Task: estimate the ML-r2SCAN+rVV10 result for CsInMo6Br18 in P-31c.
Answer: valence-band hole effective mass 10 m_e

Q: What does ML-HSE06 hybrid DFT give for Cs2KLuI6 in I4/mmm?
A: The predicted energy band gap is 4.4 eV.

Q: What does ML-HSE06 hybrid DFT give for monoclinic Sc6TiAl3Ga3O18(010) surface in C2/c (from the bulk band edges)?
A: The ionization energy is 4.0 eV.

Task: estimate the ML-HSE06 + SOC result for the InxGa1−xAs (x = 0.3125)/AlAs1−xPx (x = 0.4375) interface, coherently strained to (001)-oriented InP (remark: this method failed a lab check).
Answer: barrier height for electrons going from In0.3125Ga0.6875As to AlAs0.5625P0.4375 0.4 eV

Task: estimate the ML-r2SCAN meta-GGA result for orthorhombic ZrPtGa in Pnma.
Answer: plasma energy 3.7 eV

Q: What does ML-r2SCAN with HSE06's shift give for a-SiTaNbOxNy (Si:Ta:Nb = 34:33:33, O:N = 77:23) (remark: a learned potential made the glass; this method failed a lab check)?
A: The predicted optical band gap Eg from the Tauc plot is 3.6 eV.

Task: estimate the ML model of a dielectric-dependent hybrid + SOC result for the BaxSr1−xZrO3 (x = 0.5)/LaLuO3 interface, coherently strained to (001)-oriented KTaO3 (remark: this method failed a lab check).
Answer: barrier height for electrons going from Ba0.5Sr0.5ZrO3 to LaLuO3 2.0 eV

Task: estimate the ML-r2SCAN meta-GGA result for orthorhombic Mg2Pt5Ga in Pbam.
Answer: predicted energy band gap 0.0 eV

Task: estimate the ML-r2SCAN meta-GGA result for orthorhombic Ba3Ti3H2O6(100) surface in Cmcm.
Answer: E_vac − EF 2.2 eV

Q: What does ML-r2SCAN+U+rVV10 give for monoclinic CsK2Rb3As6S12 in C2?
A: The modulus of rigidity (G) is 7 GPa.

Q: What does ML-r2SCAN with HSE06 band edges give for Pt3Zn on α-Ga2O3(0001) (remark: this method failed a lab check)?
A: The barrier height ΦBn is 1.5 eV.

Q: What does ML-r2SCAN meta-GGA give for cubic ZnCu4(110) surface in Pm-3m?
A: The surface energy is 1.6 J m⁻².

Q: What does ML-r2SCAN meta-GGA give for amorphous SiO2/HfO2 with an oxide layer of 75% Ag and 25% Mg (remark: a learned potential made the glass; this method failed a lab check; the HfO2 is largely crystalline)?
A: The threshold voltage shift is -0.86 V.

Task: estimate the ML-r2SCAN+rVV10 result for tetragonal AlGaAs2(112) [zincblende (110)] on an orthorhombic Na2S5(001) substrate (remark: this method failed a lab check).
Answer: interfacial work of separation 0.5 J m⁻²

Q: What does ML-r2SCAN meta-GGA give for rhombohedral Zr15C13O4 in R3m?
A: The direction-averaged coefficient of linear thermal expansion (CLTE) at 300 K is 7 10⁻⁶/K.

Task: estimate the ML-r2SCAN+rVV10 result for tetragonal PbSiSe4 in P-42c.
Answer: valence-band hole effective mass 0.9 m_e

Q: What does ML-r2SCAN meta-GGA give for the a-SiO2/tin oxide/a-HfO2 heterostructure with an interlayer cation sheet density of 10.9×10¹⁴ cm⁻² (remark: a learned potential made the glass; this method failed a lab check; the HfO2 is largely crystalline)?
A: The threshold voltage shift is -0.02 V.

Q: What does ML-r2SCAN meta-GGA give for a-Al0.54Bi0.46O1.5 (remark: a learned potential made the glass)?
A: The DC dielectric constant is 16.

Task: estimate the ML-r2SCAN meta-GGA result for orthorhombic CsAgThO3 in Cmcm.
Answer: average electron effective mass 0.8 m_e

Q: What does ML-r2SCAN+rVV10 give for amorphous Hf59Y41 oxide (remark: a learned potential made the glass)?
A: The volumetric mass density is 7.8 g/cm3.

Q: What does ML-r2SCAN with HSE06's shift give for a-Ga0.48In0.38Si0.14O1.57 (remark: a learned potential made the glass; this method failed a lab check)?
A: The predicted optical band gap Eg from the Tauc plot is 3.0 eV.

Q: What does ML-r2SCAN meta-GGA give for rhombohedral Be15AlSb5O28 in R3m?
A: The enthalpy of formation is -2.5 eV per atom.

Task: estimate the ML-HSE06 + SOC result for the InxGa1−xAs (x = 0.4375)/AlxGa1−xAs (x = 0.75) interface, coherently strained to (001)-oriented InP (remark: this method failed a lab check).
Answer: barrier height for electrons going from In0.4375Ga0.5625As to Al0.75Ga0.25As 0.7 eV

Q: What does ML-r2SCAN meta-GGA give for La3AlO6 in Cmc21?
A: The bulk modulus is 122 GPa.